Rough figures, taken from calculations and perturbed at random.

The approximate r2SCAN ΔEm for migration in the (0 0 1) plane for Mg hopping between interstitial positions in aluminum nitride AlN (q = +2) is about 1.94 eV.
System: Er5Si3/Si(001), with Sr segregation (remark: this method failed its lab check; 4f levels left out); functional: approximate r²SCAN with HSE06 band edges; Schottky barrier Φp: 0.70 eV.
Approximate HSE06 metastable (0/-) thermodynamic transition level above the valence band edge for a nearest-neighbor S_O–H_i pair in m-HfO2 (remark: a level of S_O–H_i may be missing): about 2.76 eV.
Evaluating the ΔE_seg (GaN bulk → interface) for Al0.25Ga0.75N on GaN(0001) with F incorporated interstitially at the interface (0.95×10¹⁴ cm⁻²) with approximate r2SCAN gives about -0.18 eV.
With exchange and correlation described by approximate r²SCAN+rVV10 with HSE06 band edges, the Schottky barrier Φp for Nb3Pt(110) on top of cubic ZnS(110) (remark: this method failed a lab check: a barrier's change between two metals on one substrate) is about 2.51 eV.
Approximate r2SCAN unrelaxed work of adhesion for amorphous Al2O3 covered by Pt3Mo (remark: a learned potential made the glass): about 1.7 J/m^2.
With the approximate HSE06 functional, the pairing energy (p-type limit, EF = Ev, > 0 is attractive) for In on Sn's site next to Na on Sn's site in alpha-SnO (P4/nmm) works out to about -0.04 eV.
